| Formula | Space group | Method | K<sub>0</sub> [GPa] |
|---|---|---|---|
| MoZn<sub>2</sub>SiN<sub>4</sub> | #8 | ML-DFT-r2SCAN | 205 |
| Pb<sub>3</sub>Ag<sub>4</sub>ZnNd<sub>3</sub>Ca | #47 | ML-DFT-r2SCAN | 61 |
| Pt<sub>5</sub>CsGe<sub>2</sub> | #123 | ML-DFT-r2SCAN | 51.8 |
| In<sub>2</sub>AlZrO<sub>3</sub> | #111 | ML-DFT-r2SCAN | 75 |
| YK<sub>3</sub>Sb<sub>2</sub>O<sub>6</sub> | #164 | ML-r2SCAN+rVV10 | 51.0 |
| LaCdRh4Ge4 | I-4m2 | ML-DFT-r2SCAN | 141 |
| CoMn<sub>2</sub>Mo | #225 | ML-DFT-r2SCAN | 171 |
| BiBa<sub>3</sub>As<sub>3</sub> | #64 | ML-r2SCAN+rVV10 | 35.2 |
| Pd<sub>3</sub>Ni<sub>3</sub>Ti<sub>2</sub> | #156 | ML-DFT-r2SCAN | 197 |
| Hf2Pt9Zn | P4/mmm | ML-DFT-r2SCAN | 242 |
| ScBiBa<sub>2</sub>S<sub>5</sub> | #62 | ML-DFT-r2SCAN | 45.3 |
| ordered BaSe<sub>0.75</sub>S<sub>0.25</sub> | #13 | ML-r2SCAN+rVV10 | 41.9 |